Estimated by a model fitted to DFT

Within ML-estimated HSE06 hybrid DFT, Mn on Si's site next to Sc on Si's site in HfSiO4 in I41/amd is found to have an E_b (E_F = E_v + E_g/2, energy cost of separating the pair) of -0.17 eV.
The scandium-niobium pair (Sc_{C}–Nb_{Si}) in 3C-SiC in F-43m was studied in ML-HSE06 hybrid DFT, where its E_b ((Nb_{Si}-Sc_{C})²⁺ formed from Nb_{Si}¹⁺ + Sc_{C}¹⁺, energy cost of separating the pair) equals 0.63 eV.
The manganese-calcium pair (Mn_{Al}–Ca_{Al}) in α-Al₂O₃ was studied in estimated HSE06 hybrid DFT, where its E_b ((Ca_{Al}-Mn_{Al})²⁺ formed from Ca_{Al}⁰ + Mn_{Al}²⁺, energy cost of separating the pair) equals 0.67 eV.